Estimated by a model fitted to DFT

ML-predicted r2SCAN+rVV10 predicts that SrS2 (001) (I4/mcm) on AlSb (110) (F-43m) has a W_sep of 1.73 J/m².